Neural-network predictions (not first-principles results)

ML-r²SCAN run on (02-1) OsZr7Ba8O24 surface (space group P-1) finished: ionization potential = 2.88 eV
ML-r2SCAN+rVV10 run on monolayer SnS on ZrSiTe finished: unrelaxed work of separation = 0.33 J/m²
ML-r²SCAN run on GaInZnSeO3 (space group P1) finished: hole mass = 1.39 m_e
ML-r²SCAN run on Cu39Mn2Ba3Ge (space group C2221) finished: formation energy = 0.00 eV/atom
ML-r2SCAN+rVV10 run on Te-Se-Mg-Sr glass (32 at.% Se, 19 at.% Mg and 6 at.% Sr, balance Te) (remark: a learned potential made the glass) finished: Young's modulus = 26.6 GPa
ML-r²SCAN run on TaScO4 (space group I41md) finished: electronic permittivity = 4.79
ML-DD-RSH-CAM run on SrSe3 (space group P-421m), N on the Se site (N_{Se}) (remark: further charges may be stable) finished: transition level above valence band (0/-1) = 1.27 eV
ML-r²SCAN run on Ba5TeS4 (space group I4/mmm) finished: shear modulus = 23.5 GPa
ML-r2SCAN+rVV10 run on amorphous As55Te28S17 (remark: a learned potential made the glass) finished: density = 4.70 g/cm³
ML-r2SCAN+rVV10 run on rock salt-structured KCl(110) with a Tl(0001) overlayer (remark: this method failed a lab check) finished: work of separation = 0.26 J/m²
ML-r²SCAN run on ZnMgGeO4 (space group Imma) finished: electronic permittivity by r2SCAN = 3.59
ML-r2SCAN with HSE06 band edges run on Ti3Ir on ZnO(0001) (remark: this method failed a lab check) finished: electron barrier = -0.60 eV
ML-r2SCAN+rVV10 run on KSi3P3 (space group Pbam) finished: bulk modulus = 32.2 GPa
ML-r²SCAN run on Ta-B-N glass (26 at.% B and 23 at.% N, balance Ta) (remark: a learned potential made the glass; the modulus is about 15% above a fully relaxed glass's) finished: Young's modulus = 266 GPa
ML-r²SCAN run on AgTiB (space group P-3m1) finished: estimated band gap = 0.00 eV
ML-r2SCAN+rVV10 run on B4H4N2S2 (space group P21/c) finished: hole mass = 2.76 m_e